Estimated by a model fitted to DFT

Crystal & Functional & Remark & Work of separation [J/m²] \\
\hline
tin monosulfide (100) [Pnma]/silicon carbide (110) [F$\bar{4}$3m] & ML-predicted r2SCAN+rVV10 & - & 1.52 \\
Ru$_{2}$Si(100) [Pnma]/ZrW$_{2}$(110) [Fd$\bar{3}$m] & ML-predicted r2SCAN+rVV10 & - & 6.27 \\
Pnma MoGe2(101) on Fm-3m Cs2ZrCl6(100) & ML-predicted r2SCAN+rVV10 & this method failed a lab check: work of separation & 0.34 \\
Pd$_{3}$S(001) [Cmcm]/Cr$_{5}$B$_{3}$(001) [I4/mcm] & ML-predicted r2SCAN+rVV10 & - & 4.06 \\
I4/mmm NbGa3(101) on P-3m1 Sm2O2S(01-11) & ML-predicted r2SCAN+rVV10 & this method failed a lab check: work of separation & 1.24 \\
niobium(110) [Im$\bar{3}$m]/silicon(110) [Fd$\bar{3}$m] & ML-predicted r2SCAN+rVV10 & this method failed a lab check: work of separation & 3.83 \\
chromium dioxide (110) [P4$_{2}$/mnm]/diyttrium carbide (0001) [R$\bar{3}$m] & ML-predicted r2SCAN+rVV10 & - & 4.77 \\
tungsten(110) on top of osmium dioxide (101) (rutile structure) & ML-predicted r2SCAN+rVV10 & this method has passed no lab check, and failed one on pairs that react & 4.53 \\
TmTl(100) [Pm$\bar{3}$m]/LaMg(100) [Pm$\bar{3}$m] & ML-predicted r2SCAN+rVV10 & - & 2.08 \\
scandium monogermanide (010) [Cmcm]/PtSn(10$\bar{1}$0) [P6$_{3}$/mmc] & ML-predicted r2SCAN+rVV10 & - & 1.93 \\
scandium(0001) on top of Ti-terminated titanium silicon carbide (0001) (312 MAX structure) & ML-predicted r2SCAN+rVV10 & this method has passed no lab check, and failed one on pairs that react & 3.12 \\
niobium diantimonide (20$\bar{1}$) [C2/m]/iron palladium (001) [P4/mmm] & ML-predicted r2SCAN+rVV10 & - & 3.11 \\